Estimates for ideal, clean interfaces

surrogate r²SCAN+rVV10 run on Fm-3m HfC(100) on Immm V3B4(001) finished: W_sep = 3.8 J/m^2
surrogate r²SCAN+rVV10 run on P42/ncm AuBr (001)/Pn-3m SiC2N4 (100) interface finished: W_sep = 0.3 J/m^2
surrogate r²SCAN+rVV10 run on film of V (110) on MgB2 (10−11) (remark: this method has passed no lab check, and failed one on pairs that react) finished: W_sep = 4.4 J/m^2
surrogate r²SCAN+rVV10 run on Pm-3n Cr3Si (100)/Cmce Ga (001) interface finished: W_sep = 3.1 J/m^2